Machine-learning estimates, not calculations

| Crystal | Space group | Case | Functional | Result |
|---|---|---|---|---|
| 4H-SiC | - | Sb substituting for C paired with one Ge atom in place of a host Si atom at nearest-neighbour distance | ML-HSE06 | energy lowering upon pairing, Ge_Si(0) + Sb_C(+2) → Ge_Si–Sb_C(+2) -0.14 eV |
| HfO2 | Pca21 | Br migration by the interstitial mechanism, polar orthorhombic, charge +3 | ML-estimated HSE06 | rate-limiting migration barrier 1.73 eV |
| θ-Al2O3 | - | complex of Cd substituting for Al and the In-on-Al substitution at nearest-neighbour separation | ML-estimated HSE06 | binding energy associated with Cd_Al(0) + In_Al(0) → Cd_Al–In_Al(0) 0.05 eV |